According to ML-hybrid DFT (HSE06), a-Te-Ge-Sb-S (34 at.% Ge, 15 at.% Sb and 7 at.% S, balance Te) (remark: a learned potential made the glass) has an estimated electronic band gap ignoring tail states of 1.28 eV.
According to ML-hybrid DFT (HSE06), a-As-Sb-Si (28 at.% Sb and 11 at.% Si, balance As) (remark: a learned potential made the glass) has an estimated electronic band gap ignoring tail states of 1.52 eV.
According to ML-r²SCAN+D3, a-Se-As (34 at.% As, balance Se) (remark: a learned potential made the glass) has an estimated electronic band gap ignoring tail states of 1.66 eV.
According to ML-r²SCAN+D3, amorphous Te28Mg16S56 (remark: a learned potential made the glass) has an estimated electronic band gap ignoring tail states of 1.43 eV.
According to ML-hybrid DFT (HSE06), amorphous Si97Ti3 oxide (remark: a learned potential made the glass) has an estimated electronic gap counting tail states of 5.84 eV.
According to ML-r²SCAN+D3, a-Sb-Mn (48 at.% Mn, balance Sb) (remark: a learned potential made the glass) has an estimated electronic band gap ignoring tail states of 1.79 eV.
At the ML-hybrid DFT (HSE06) level, amorphous silicon aluminum scandium titanium oxide (Si$_{0.39}$Al$_{0.29}$Sc$_{0.18}$Ti$_{0.14}$O$_{1.765}$) (remark: a learned potential made the glass) shows an estimated electronic gap counting tail states of 4.64 eV.
According to ML-r²SCAN+D3, a-S-As (18 at.% As, balance S) (remark: a learned potential made the glass) has an estimated electronic band gap ignoring tail states of 2.26 eV.
At the ML-DFT (r2SCAN) level, amorphous silicon lanthanum aluminum oxide (Si$_{0.48}$La$_{0.42}$Al$_{0.1}$O$_{1.74}$) (remark: a learned potential made the glass) shows an estimated electronic gap counting tail states of 4.53 eV.
At the ML-hybrid DFT (HSE06) level, a-Te-As-Sb-Ge-Se (27 at.% As, 12 at.% Sb, 10 at.% Ge and 9 at.% Se, balance Te) (remark: a learned potential made the glass) shows an estimated electronic band gap ignoring tail states of 1.43 eV.
According to ML-hybrid DFT (HSE06), a-Ge$_{25.9}$Sc$_{12.2}$O$_{45.8}$N$_{16.1}$ (remark: a learned potential made the glass) has an estimated electronic gap counting tail states of 3.84 eV.
According to ML-r²SCAN+D3, a-Te-Sb-Ge (26 at.% Sb and 22 at.% Ge, balance Te) (remark: a learned potential made the glass) has an estimated electronic band gap ignoring tail states of 0.95 eV.
At the ML-DFT (r2SCAN) level, amorphous tantalum gallium oxide (Ta$_{0.71}$Ga$_{0.29}$O$_{2.21}$) (remark: a learned potential made the glass) shows an estimated electronic gap counting tail states of 3.67 eV.
According to ML-r²SCAN+D3, amorphous Sb33Ge6Se39Te22 (remark: a learned potential made the glass) has an estimated electronic band gap ignoring tail states of 1.31 eV.
At the ML-hybrid DFT (HSE06) level, amorphous Ga55Mg38Ta7 oxynitride with 27% N (remark: a learned potential made the glass) shows an estimated electronic gap counting tail states of 3.43 eV.
According to ML-DFT (r2SCAN), a-Al$_{23}$Mg$_{23}$O$_{47}$N$_7$ (remark: a learned potential made the glass) has an estimated electronic gap counting tail states of 2.91 eV.
At the ML-DFT (r2SCAN) level, amorphous As45Al43Y12 oxynitride with 14% N (remark: a learned potential made the glass) shows an estimated electronic gap counting tail states of 3.16 eV.
According to ML-hybrid DFT (HSE06), amorphous silicon yttrium oxide (Si$_{0.72}$Y$_{0.28}$O$_{1.86}$) (remark: a learned potential made the glass) has an estimated electronic gap counting tail states of 5.86 eV.
At the ML-hybrid DFT (HSE06) level, a-La$_{20.7}$Si$_{16.9}$O$_{57.4}$N$_5$ (remark: a learned potential made the glass) shows an estimated electronic gap counting tail states of 4.92 eV.
At the ML-hybrid DFT (HSE06) level, amorphous Ti86Sb14 oxide (remark: a learned potential made the glass) shows an estimated electronic gap counting tail states of 3.73 eV.
At the ML-r²SCAN+D3 level, a-S-Se-Ge-Al (13 at.% Se, 9 at.% Ge and 2 at.% Al, balance S) (remark: a learned potential made the glass) shows an estimated electronic band gap ignoring tail states of 2.22 eV.
According to ML-r²SCAN+D3, a-As-Te-Ge (24 at.% Te and 18 at.% Ge, balance As) (remark: a learned potential made the glass) has an estimated electronic band gap ignoring tail states of 1.17 eV.
According to ML-r²SCAN+D3, a-S-Si (16 at.% Si, balance S) (remark: a learned potential made the glass) has an estimated electronic band gap ignoring tail states of 2.70 eV.
At the ML-r²SCAN+D3 level, amorphous Sb16S69Te15 (remark: a learned potential made the glass) shows an estimated electronic band gap ignoring tail states of 1.23 eV.
According to ML-DFT (r2SCAN), amorphous Ta37Si26La25Ti12 oxide (remark: a learned potential made the glass) has an estimated electronic gap counting tail states of 3.55 eV.
According to ML-DFT (r2SCAN), a-Ta$_{23.1}$Mg$_{12.4}$O$_{52.8}$N$_{11.6}$ (remark: a learned potential made the glass) has an estimated electronic gap counting tail states of 2.96 eV.
According to ML-hybrid DFT (HSE06), amorphous Si69Ta31 oxynitride with 35% N (remark: a learned potential made the glass) has an estimated electronic gap counting tail states of 3.28 eV.
At the ML-r²SCAN+D3 level, a-Te-Sb-Ge (33 at.% Sb and 7 at.% Ge, balance Te) (remark: a learned potential made the glass) shows an estimated electronic band gap ignoring tail states of 0.96 eV.
According to ML-DFT (r2SCAN), amorphous aluminum yttrium silicon oxide (Al$_{0.57}$Y$_{0.25}$Si$_{0.18}$O$_{1.59}$) (remark: a learned potential made the glass) has an estimated electronic gap counting tail states of 4.39 eV.
According to ML-DFT (r2SCAN), a-Si-Al-La-O (cation ratio Si:Al:La = 77:13:10) (remark: a learned potential made the glass) has an estimated electronic gap counting tail states of 4.47 eV.
At the ML-hybrid DFT (HSE06) level, amorphous As64Te2Se34 (remark: a learned potential made the glass) shows an estimated electronic band gap ignoring tail states of 1.87 eV.
According to ML-r²SCAN+D3, a-S-Ag-Te-As-Si (21 at.% Ag, 19 at.% Te, 12 at.% As and 8 at.% Si, balance S) (remark: a learned potential made the glass) has an estimated electronic band gap ignoring tail states of 1.45 eV.